| compound | space group | functional | estimated electronic band gap [eV] |
|---|---|---|---|
| PuNp6Mo3N13 | Cm | ML-DFT (r2SCAN) | 0.00 |